{"formula": "TmSc₂Be₃Al₃", "sg": "#83", "xc": "ML-DFT (r2SCAN)", "volume-normalised absorption cross-section of a small spherical particle in water over 400–700 nm [μm²/μm³]": 16.7}
{"formula": "Zr₂SiP", "sg": "#194", "xc": "ML-DFT (r2SCAN)", "volume-normalised absorption cross-section of a small spherical particle in water over 400–700 nm [μm²/μm³]": 13.2}
{"formula": "Pt₄Pd₂Cu", "sg": "#166", "xc": "ML-DFT (r2SCAN)", "volume-normalised absorption cross-section of a small spherical particle in water over 700–1350 nm [μm²/μm³]": 2.17}
{"formula": "Cu₉Be₅AuSi₅S₂₀", "sg": "#82", "xc": "ML-hybrid DFT (HSE06)", "birefringence δ": 0.026}
{"formula": "Mg₃Ga₂O₆", "sg": "#146", "xc": "ML-r2SCAN+rVV10", "c-axis hole effective mass [m_0]": 3.4}
{"formula": "Ba6Ca12Al3Ir5Pd10", "sg": "P-62m", "xc": "ML-DFT (r2SCAN)", "interband imaginary permittivity ε″ at 2 eV": 14.3}
{"formula": "In4Bi3Se", "sg": "Pm", "xc": "ML-DFT (r2SCAN)", "total DOS at the Fermi energy [per eV per atom]": 0.270}
{"formula": "AlRhZrO₅", "sg": "#61", "xc": "ML-DFT (r2SCAN)", "integrated intensity of the strongest infrared absorption band [km/mol]": 970}
{"formula": "AgCu₂AsS₄", "sg": "#31", "case": "vacant copper site", "xc": "ML-r2SCAN with HSE06 band edges", "remark": "further charges may be stable", "(0/-) thermodynamic transition level below the conduction band edge [eV]": 1.30}
{"formula": "CaMnV₂O₄", "sg": "#166", "xc": "ML-r2SCAN+U", "FM stabilisation energy against the most favourable competing order [meV per magnetic atom]": -173}
{"formula": "CoBi", "sg": "P21/c", "xc": "ML-DFT (r2SCAN)", "average speed of sound [km s⁻¹]": 1.54}
{"formula": "CuBa₂PSe₄", "sg": "#121", "xc": "ML-r2SCAN+rVV10 and r2SCAN", "effective e33 along the optimum direction [C m⁻²]": 0.30}